Values estimated by a neural network for materials that may not exist (not calculations):

We ran ML-PBEsol on the MoPd (100) surface (space group P4/mmm) and found that its vacuum work function is 4.53 eV.
When the In₀.₈₁₂₅Ga₀.₁₈₇₅As₀.₅₆₂₅P₀.₄₃₇₅/AlAs₀.₈₁₂₅P₀.₁₂₅Sb₀.₀₆₂₅ heterojunction on AlAs₀.₈₇₅P₀.₁₂₅(001) is calculated with ML-HSE06+SOC (remark: this method failed a lab check), the conduction band offset ΔE_c (positive if lower in In₀.₈₁₂₅Ga₀.₁₈₇₅As₀.₅₆₂₅P₀.₄₃₇₅) is 0.41 eV.
When the CdInPSe (112̄0) surface (space group R3m) is calculated with ML-r2SCAN, the ionization energy is 5.71 eV.
We ran ML-r2SCAN on ordered K₀.₇₅Li₀.₂₅FeO₃ (space group R3) and found that its modulus of rigidity is 36.4 GPa.
When the IrO₆PuSr₂ (110) surface (space group Cmcm) is calculated with ML-r2SCAN, the energy of hydrogen adsorption with the regularized-restored SCAN (r²SCAN) functional is -1.09 eV.
When the calcium selenogallate (010) surface (space group Fddd) is calculated with ML-r2SCAN, the energy of hydrogen adsorption with the regularized-restored SCAN (r²SCAN) functional is 1.34 eV.
When W2YSi2 (space group P-62m) is calculated with ML-r2SCAN, the estimated band-gap energy is 0.00 eV.
We ran ML-HSE06+SOC on the InP/Al₀.₉₃₇₅Ga₀.₀₆₂₅As₀.₃₁₂₅Sb₀.₆₈₇₅ heterojunction on In₀.₂₅Al₀.₇₅As(001) (remark: this method failed a lab check) and found that its conduction band offset ΔE_c (positive if lower in InP) is 0.45 eV.
We ran ML-r2SCAN on a-SiAlCaOxNy (Si:Al:Ca = 73:15:12, O:N = 58:42) (remark: a learned potential made the glass) and found that its DC dielectric constant is 7.7.
We ran ML-r2SCAN on I₆O₁₈Rb₂Zr (space group R3) (temperature: 300 K) and found that its lattice thermal conductivity κ_l in the absence of isotopic disorder is 0.91 W m⁻¹ K⁻¹.
When an interstitial H atom (Hᵢ) in palladium sulfide (space group P4₂/m) is calculated with an ML model of the study of a defect (r2SCAN, against HSE06's band edges) (remark: further charges may be stable), the defect formation energy E_f (E_F at midgap, most favorable chemical potentials) is 0.31 eV.
When B₈CAs₇HS₃₁ (space group P1) is calculated with ML-r2SCAN+rVV10, the modulus of rigidity is 15.0 GPa.
When AlNi₁₄Sn (space group P4/mmm) is calculated with ML-r2SCAN, the estimated band-gap energy is 0.00 eV.
When R-3m PtTe(0001) on Fm-3m Au(111) is calculated with ML-r2SCAN+rVV10 (remark: this method failed a lab check), the work per unit area to separate the interface into two free surfaces is 1.12 J/m^2.
When interstitial Mg (Mgᵢ) diffusion in ordered Mg₀.₅Hg₀.₅Se (space group Pmc2₁) (ion charge: 2, path: the easiest) is calculated with ML-r2SCAN+rVV10 on a learned potential's paths, the activation energy for migration is 0.58 eV.
When the monolayer GaS/CoSi₂(111) interface is calculated with ML-r2SCAN+rVV10, the unrelaxed interfacial cleavage energy is 0.30 J/m^2.